Machine-learning estimates for materials that may not exist (not simulated directly)

With ML-r²SCAN+rVV10 with HSE06 band edges, we obtain for Cr(100) [Im-3m] on top of AlAs(110) [F-43m], coincidence cell 2 (remark: this method failed a lab check) an electron barrier height of 0.84 eV.
With ML-r2SCAN meta-GGA, we obtain for Y2InNbC in P4/mmm a plasma energy of 3.29 eV.
With ML-r2SCAN meta-GGA, we obtain for Ba6Cu14Ag9Au7 in P3m1 a plasma energy of 3.67 eV.
Calculations on Hf3WO8 in Ibca with ML-r2SCAN meta-GGA yield a static relative permittivity of 23.6.
Calculations on a ScPd5Hg(100) slab in P4/mmm with ML-r2SCAN meta-GGA yield a work function φ of 4.49 eV.
With ML-r²SCAN+rVV10, we obtain for monolayer SnO on graphite a work of adhesion W_adh for rigid separation of 0.22 J m⁻².
Calculations on the crystalline PtRuN2/amorphous HfSiO4 interface, interfacial oxygen 7 nm⁻² with ML-r2SCAN meta-GGA (remark: a learned potential made the glass; this method failed a lab check) yield an effective work function of 5.99 eV.
With ML-r²SCAN+rVV10, we obtain for non-crystalline ZrHfSiTiOx (Zr:Hf:Si:Ti = 53:33:10:4) (remark: a learned potential made the glass) an energy of formation ΔEf of -3.60 eV/atom.
With ML-r²SCAN+rVV10 with HSE06 band edges, we obtain for Li(110) bonded to La-terminated X1 oxyorthosilicate-type La2SiO5(010) an electron barrier height of 1.18 eV.
With ML-r²SCAN+rVV10, we obtain for Co(100) [Fm-3m] deposited on MgO(100) [Fm-3m] (remark: this method failed a lab check) a work of separation of 0.97 J m⁻².
Calculations on Pt(111) bonded to CuAl2-type W2B(101) with ML-r²SCAN+rVV10 (remark: this method failed a lab check) yield a work of separation of 5.24 J m⁻².
With ML-r²SCAN+rVV10 with HSE06 band edges, we obtain for Sb(0001) bonded to rock salt-type BaO(001) an electron barrier height of 2.17 eV.